Neural-network predictions for possibly hypothetical materials

a hexagonal titanium(0001)/tetragonal copper zinc germanium selenide (101) stack was studied in ML-r²SCAN+rVV10 with HSE06 band edges (remark: this method failed a lab check), where its φ_Bn equals 0.14 eV. Within ML-r²SCAN+rVV10 with HSE06 band edges, a fcc copper(111)/β-KBiS2(10-14) stack (remark: this method failed a lab check) is found to have a φ_Bn of -0.15 eV. a fcc gold(110)/α-SnWO4(010) stack was studied in ML-r²SCAN+rVV10 with HSE06 band edges (remark: this method failed a lab check), where its φ_Bn equals 0.38 eV. Within ML-r²SCAN+rVV10 with HSE06 band edges, a fcc aluminum(111)/perovskite neodymium scandate (100) stack (remark: this method failed a lab check; 4f levels left out) is found to have a φ_Bn of 1.83 eV. a hexagonal AuSn(0001)/monoclinic bismuth disulfide (10-1) stack was studied in ML-r²SCAN+rVV10 with HSE06 band edges (remark: this method failed a lab check), where its φ_Bn equals 0.49 eV. Pm-3m NbIr3(110) on Pnma Nd2S3(100) was studied in ML-r²SCAN+rVV10 with HSE06 band edges (remark: this method failed a lab check; 4f levels left out), where its φ_Bn equals -0.23 eV. Within ML-r²SCAN+rVV10 with HSE06 band edges, a tetragonal tungsten disilicide (101)/cubic zirconia(111) stack (remark: this method failed a lab check) is found to have a φ_Bn of 1.13 eV. Within ML-r²SCAN+rVV10 with HSE06 band edges, P63/mmc PtSb(10-10) on P42/mnm TiO2(101) (remark: this method failed a lab check) is found to have a φ_Bn of 0.68 eV. Within ML-r²SCAN+rVV10 with HSE06 band edges, an orthorhombic chrome carbide (001)/cubic lithium bromide (100) stack (remark: this method failed a lab check) is found to have a φ_Bn of 2.06 eV. Within ML-r²SCAN+rVV10 with HSE06 band edges, an orthorhombic YGe3(010)/scheelite calcium tungstate (001) stack (remark: this method failed a lab check) is found to have a φ_Bn of 0.59 eV. a bcc lithium(110)/rhombohedral Ba3As2O8(0001) stack was studied in ML-r²SCAN+rVV10 with HSE06 band edges (remark: this method failed a lab check), where its φ_Bn equals 0.66 eV. Fm-3m Co2FeAl(110) on 4H SiC(10-10) was studied in ML-r²SCAN+rVV10 with HSE06 band edges (remark: this method failed a lab check), where its φ_Bn equals 1.74 eV. Pm-3m Pd3Sn(100) on P-3m1 Ge2Sb2Te5(0001) was studied in ML-r²SCAN+rVV10 with HSE06 band edges (remark: this method failed a lab check), where its φ_Bn equals 0.14 eV. Within ML-r²SCAN+rVV10 with HSE06 band edges, an α-Ti3AlC2(0001)/dibarium silicide (100) [Pnma] stack, lattice match 2 (remark: this method failed a lab check) is found to have a φ_Bn of 0.10 eV. a body-centered tetragonal indium(101)/monoclinic magnesium metavanadate (001) stack was studied in ML-r²SCAN+rVV10 with HSE06 band edges (remark: this method failed a lab check), where its φ_Bn equals 0.61 eV. Within ML-r²SCAN+rVV10 with HSE06 band edges, P63/mmc Tm(0001) on Fm-3m SnTe(111) (remark: this method failed a lab check; 4f levels left out) is found to have a φ_Bn of 0.09 eV.